Mg3Zn12CoO17 [I4], (0 0 1) facet, from the bulk band edges by ML-r2SCAN meta-GGA -> ionization potential (IP) 5.1 eV
Y9Sc3V2Si28Ru6 [Cmmm] by ML-r2SCAN meta-GGA -> compression modulus 125 GPa
Na4CdUO6 [C2/m] by ML-r2SCANh -> electronic dielectric constant 3.3
NaNbO3 [C2/m] by ML-r2SCAN meta-GGA -> r2SCAN-calculated ε_inf 3.6